| crystal | symmetry | functional | elastic constant C13 [GPa] |
|---|---|---|---|
| Y10Ga6N | P-31m | ML-r2SCAN | 38 |
| Fe2Na2F7 | #74 | ML-r2SCAN+U | 46 |
| Sn2In6Pd | #5 | ML-r2SCAN | 40 |
| Dy2Zn2S5 | #160 | ML-r2SCAN+rVV10 and r2SCAN | 46 |